Calculated results with some random noise added

m-HfO2, complex formed by a Sn-for-Hf substitution and a Sn-for-Hf substitution / approximate HSE06 hybrid DFT / transition level above valence band (0/-2): 5.18 eV
HfZrO4 (space group Pc), complex formed by an Al-for-Zr substitution and a La-for-Hf substitution, ordered alloy phase / approximate HSE06 hybrid DFT (remark: the host may rearrange around Al_Zr–La_Hf(0)) / transition level above valence band (0/-2): 1.38 eV
sapphire (Al2O3), complex formed by a C-for-O substitution and an Y-for-Al substitution / approximate HSE06 hybrid DFT (remark: the host may rearrange around C_O–Y_Al(+2)) / transition level above valence band (+2/+1): 3.07 eV